Learned estimates of DFT results for known or invented materials (not simulated directly):

ML-r2SCAN+rVV10 with HSE06 band edges gives the polar orthorhombic ZrO2(100)/GaP(110) interface a valence offset (film less substrate) of -3.26 eV.
ML-DFT-r2SCAN predicts that the diamond(111)–Rh interface has an interface energy of 3.33 J/m².